Q: What does ML-r2SCAN meta-GGA give for the (001) surface of Pt5Y3 (space group C2/m)?
A: The workfunction is 3.80 eV.

Q: What does ML-HSE06 on a learned potential's paths give for migration of the Li vacancy in W3LiRbO10 (space group No. 62) (ion charge: 1, path: the easiest)?
A: The migration barrier Em is 1.24 eV.

Q: What does ML-r2SCAN+rVV10 with HSE06 band edges give for TiPtSn (110)/Cu2SiS3 (010)?
A: The VBM of TiPtSn relative to Cu2SiS3 is 0.57 eV.

Task: estimate the ML-r2SCAN meta-GGA result for Ba3Sr4LaP6Au8Se2 (space group No. 123).
Answer: K0 64 GPa

Q: What does ML-r2SCAN meta-GGA give for AuCu2Y3Te6 (space group No. 157)?
A: The mh is 0.39 m0.

Q: What does ML-HSE06 on a learned potential's paths give for Ca migration by the interstitial mechanism in Ca3AlSb3 (space group P-4) (charge: 2, path: the easiest)?
A: The migration barrier Em is 0.57 eV.

Q: What does ML-r2SCAN meta-GGA give for Ga8Ir3Mg3 (space group No. 71)?
A: The plasma frequency is 3.79 eV.

Q: What does ML-r2SCAN+D4 give for Rb2Zn3O4 (space group C2/c)?
A: The shear modulus G is 30.9 GPa.